Output of a DFT surrogate for possibly hypothetical materials

Crystal, Space group, System, Method, Remark, Result
Mg16ThSi7O32, I-42m, -, ML-r2SCAN+D4, -, static permittivity 10.0
RhTaOs, Imma, (121) surface, ML-r²SCAN, -, surface energy 2.70 J/m²
Rh2P in contact with CdSe(000-1), -, -, ML-r²SCAN, -, interface energy 1.09 J/m²
Rh3Pt5, P4/mmm, -, ML-r²SCAN, -, shear modulus 100 GPa
Sr4As2O, Cc, (021)-oriented surface, ML-r2SCAN+rVV10, -, surface energy 0.83 J/m²
amorphous Ga40As7Se53, -, -, ML-r2SCAN+rVV10, a learned potential made the glass, Young's modulus 39.9 GPa
amorphous Au54Fe33B13, -, -, ML-r²SCAN, a learned potential made the glass; the modulus is about 15% above a fully relaxed glass's, Young's modulus 83 GPa
Ga(SH)S, Amm2, -, ML-r2SCAN+rVV10, -, mean electron mass 0.40 electron masses